Learned estimates of DFT results (not first-principles results).

Within ML-r2SCAN, Zr5ZnAs3 (P63/mcm) is found to have a bulk modulus of 136 GPa.

Si0.66Al0.34O1.447N0.255 glass was studied in ML-r2SCAN+rVV10 (remark: a learned potential made the glass), where its formation energy equals -2.69 eV/atom.

the PdSi (011) (Pnma)/Ca2ZnN2 (001) (I4/mmm) interface was studied in ML-r2SCAN+rVV10 with HSE06 band edges (remark: this method failed a lab check), where its electron barrier equals 0.61 eV.

the interface of SiGe (Ge fraction 0.84375) with SiGe (Ge fraction 0.5) on a (110) Si0.65625Ge0.34375 substrate was studied in ML-HSE06 + spin-orbit coupling (remark: this method failed a lab check), where its electron barrier from the first layer into the second equals -0.08 eV.